Output of a DFT surrogate (not simulated directly)

ML-r²SCAN+rVV10 gives Si<sub>0.51</sub>Ge<sub>0.33</sub>Se<sub>0.1</sub>Te<sub>0.06</sub> glass (remark: a learned potential made the glass) an elastic modulus (E) of 78 GPa.

ML-r²SCAN+rVV10 predicts that Sc<sub>0.38</sub>Hf<sub>0.35</sub>Al<sub>0.27</sub>O<sub>1.68</sub> glass (remark: a learned potential made the glass) has an elastic modulus (E) of 145 GPa.

ML-r²SCAN+rVV10 predicts that amorphous Zr51Ni39Nb10 oxide (remark: a learned potential made the glass) has an elastic modulus (E) of 125 GPa.

ML-r2SCAN predicts that amorphous Zr70B21Ni9 (remark: a learned potential made the glass; the modulus is about 15% above a fully relaxed glass's) has an elastic modulus (E) of 91 GPa.